| compound | symmetry | theory | effective mass of a hole (m*_h) [m₀] |
|---|---|---|---|
| C12H12AgN3O5 | P-1, triclinic | ML-r2SCAN+rVV10 | 9.8 |
| Ge2TeAsBrO6 | P1, triclinic | ML-r2SCAN | 3.3 |